Machine-learning estimates for materials that may not exist (not calculations):

an ML model of the study of adsorption in HSE06+D4 (starting from r2SCAN's structures) gives a (001)-oriented AuNbTa surface (No. 11) an energy change on chlorine adsorption using the HSE06 hybrid functional with Grimme's D4 dispersion of -0.86 eV.

an ML model of the study of adsorption in HSE06 (starting from r2SCAN's structures) predicts that a (101̄)-oriented NaSeO₂ surface (No. 13) has an energy of adsorption of NH₃ from the Heyd–Scuseria–Ernzerhof (HSE06) functional of -0.65 eV.